Learned estimates of DFT results for real and hypothetical materials (not first-principles results).

With ML-r²SCAN, we obtain for a Ta2B2C(0001) slab (R-3m, #166) a workfunction of 5.77 eV.

With ML-r²SCAN, we obtain for TlGa2AlAs4 (I-4, #82) a low-frequency dielectric constant of 15.6.

With ML-r2SCAN+U, we obtain for a Sr3CaGe6Bi2O17(1 0 1) slab (Cm, #8) a VBM depth below vacuum of 5.24 eV.

With ML-r2SCAN with HSE06 band edges, we obtain for a V_{F} center in sodium hexafluorogallate (P21/c, #14) (remark: further charges may be stable) a (0/1−) defect level above the top of the valence band of 6.82 eV.

Calculations on a CdInPS(1 1 0) slab (I212121, #24) with ML-r2SCAN+rVV10 yield a VBM depth below vacuum of 5.77 eV.

With ML-r2SCAN with HSE06's shift, we obtain for amorphous P34As21Ge45 (remark: a learned potential made the glass; this method failed a lab check) an estimated optical gap E_opt from Tauc extrapolation of 0.65 eV.

With ML-r2SCAN+rVV10, we obtain for InCr3S5 (C2/m, #12) a conduction-band effective mass of 2.33 m0.

Calculations on trigonal CaMg2As2(0001)/orthorhombic NdBO3(011) with ML-r2SCAN+rVV10 with HSE06 band edges (remark: 4f levels left out) yield a valence band step from NdBO3 to CaMg2As2 of 3.97 eV.

Calculations on single-layer GaS in contact with Tl(10-10) with ML-r2SCAN+rVV10 with HSE06 band edges (remark: this method failed a lab check) yield a Schottky barrier height for electrons of 0.36 eV.

With ML-r²SCAN, we obtain for a TaMnSi3Mo10(2 1 3) slab (I4/mmm, #139) a F adsorption energy (r2SCAN) of -1.94 eV.

Calculations on Cl on O's site in LiCoO2 (Pnma) with ML-r2SCAN with HSE06 band edges (remark: further charges may be stable) yield a (1+/0) defect level above the top of the valence band of 2.63 eV.

Calculations on the (133) surface of Ca2TbCu6Ir6 (Fmmm) with ML-r²SCAN yield an E_ads of NH3 (r2SCAN) of -1.19 eV.